compound & symmetry & system & method & workfunction [eV] \\
\hline
Ca4Ge5Te2Au6 & C2/c & (010) surface & ML-r2SCAN+rVV10 & 4.16 \\
K$_4$Zn$_8$Ga & C2/m & (101) face & ML-r2SCAN & 2.60 \\